Compound	Space group	System	Theory	E_surf [J/m2]
orthorhombic B₂O₃ (211)	#60	-	ML-r2SCAN+U	0.8
tetragonal Cu₃Ge₅Si (102)	#123	-	ML-r2SCAN	0.8
rhombohedral AuBi₂Te₅ (01-18)	#166	-	ML-r2SCAN+rVV10	0.3
BeMoN2	P21/m	(001) surface	ML-r2SCAN	1.9
monoclinic GaZn₁₁Mg (60-1)	#12	-	ML-r2SCAN	0.7
ZrCo3P2	C2/m	(201) surface	ML-r2SCAN+rVV10	2.5
ScInRuPt	Pmm2	(001) surface	ML-r2SCAN	1.6
Fe4Sr	I4/m	(121) surface	ML-r2SCAN	1.1
tetragonal Zr₃Ge₂ (100)	#127	-	ML-r2SCAN	1.9
Mg3CaO4	Pm-3m	(310) surface	ML-r2SCAN	1.1
tetragonal ThZn₂O₄ (101)	#122	-	ML-r2SCAN+rVV10	1.2
orthorhombic Fe₄CaLi (010)	#65	-	ML-r2SCAN	0.9
cubic Au₇Hf (110)	#225	-	ML-r2SCAN	1.1
tetragonal In₂ZnGeAs₄ (103)	#121	-	ML-r2SCAN+rVV10	0.8
NbMoN	P4/mmm	(103) surface	ML-r2SCAN	2.4
orthorhombic HfCuCsSe₃ (001)	#63	-	ML-r2SCAN	0.4
Ti6Ru6OsIn	Fm-3m	(111) surface	ML-r2SCAN	2.9
triclinic AlHfCaLi₃N₄ (100)	#2	-	ML-r2SCAN	1.1
hexagonal Ru₃Cu₂TiHfLa₅ (0001)	#187	-	ML-r2SCAN	0.8
rhombohedral Zr₉H₂ (0001)	#160	-	ML-r2SCAN	1.5
orthorhombic W₄TaC₅ (001)	#38	-	ML-r2SCAN	3.3
rhombohedral AlBeSbS (11-20)	#160	-	ML-r2SCAN+rVV10	0.6
ScMn6Al6	Immm	(110) surface	ML-r2SCAN	1.8
PrCdSbO	C222	(131) surface	ML-r2SCAN+U	0.7